A fitted model's guesses for materials that may not exist.

Crystal; Space group; Theory; Reflectivity for light of wavelength 633 nm [%]
Mo2AlPd; P4/mmm; ML-r²SCAN; 58.5
orthorhombic HfRu₆Zr₅; Immm, No. 71; ML-r²SCAN; 53.5
trigonal Fe₂Ga₃WZr₁₆; P-3, No. 147; ML-r²SCAN; 58.4
orthorhombic GeInLaPb; Pmmm, No. 47; ML-r²SCAN; 72.0
orthorhombic IrYZn; Pnma, No. 62; ML-r²SCAN; 56.3
IrTi5Zn4; P4/mmm; ML-r²SCAN; 56.2
orthorhombic La₂Nb₃Si₃; Amm2, No. 38; ML-r²SCAN; 52.9
monoclinic Al₅Zn₂; C2/c, No. 15; ML-r²SCAN; 85.9
tetragonal CaGa₃Mn₄; P4/mmm, No. 123; ML-r²SCAN; 53.6
cubic Ca₃Mg₈Ru₄; Fm-3m, No. 225; ML-r²SCAN; 56.7
monoclinic FeIn₄La₆N₂Ni; Pm, No. 6; ML-r²SCAN; 52.3
monoclinic Al₄Pd₂Zr₃; C2/m, No. 12; ML-r²SCAN; 51.9
orthorhombic B₄CeCr; Pbam, No. 55; ML-r²SCAN; 49.1
triclinic Au₁₁Cs₂In₂Sn₄; P1, No. 1; ML-r²SCAN; 61.5
cubic CaHfLaMg; F-43m, No. 216; ML-r²SCAN; 58.8
trigonal Ag₂CaMgSi₂; P-3m1, No. 164; ML-r²SCAN; 40.9